Estimates, from a fitted model

Columns: ML-estimated elastic constant C12 [GPa]; ML-estimated Debye temperature Θ_D [K]; ML-estimated thermal conductivity [W/(m K)]; ML-estimated heat of formation [eV/atom]; ML-estimated average volume per atom [Å^3]
NaVFeB4O10 | 64 551 3.5 -2.46 10.70
Dy0.9Nd0.1 | 26.7 171 7.7 -0.06 31.5
CrPtAs [P-62m] | 113 246 3.6 -0.38 15.41
S0.4O0.6 | 7.0 214 3.6 -1.07 17.84
Dy2Ti2S7 | 53 327 0.9 -1.85 19.82
Si3Ni4O10 | 107 657 6.3 -2.25 9.99
Si0.8Ge0.2O2 | 16.5 522 4.1 -2.92 12.75
MgMnNi2 | 91 359 51 -0.19 13.33
Eu2Al2Cd4Ru | 40.7 211 11 -0.36 22.5
Ag0.1Cu0.9 | 113 319 290 0.02 12.35
Zr0.7Ho0.3C0.94 | 88 599 22 -0.95 14.02
RbYI4 | 7.5 110 0.56 -1.64 44.3
Ta0.94W0.06 | 159 265 41 -0.01 17.94
cobalt indate | 138 421 7.8 -1.75 12.37
B2GeMo5 | 163 484 22 -0.36 12.71
F2NaRb | 17.9 312 2.3 -2.92 17.37
Pd0.19Rh0.81 | 185 443 110 0.02 13.93
HoSI | 15.4 165 1.9 -2.06 32.5
AlMnPt2 [Fm-3m] | 159 252 37 -0.79 14.58
Mn2Cr | 42.5 462 8 -0.08 12.20
ScP3 | 46.4 460 8 -0.82 17.21
ZrNi2B2Al | 119 558 23 -0.67 11.26
RbCl0.5Br0.5 [Pm-3m] | 7.0 155 1.8 -2.15 37.5
SnIF | 16.8 131 0.9 -1.39 27.1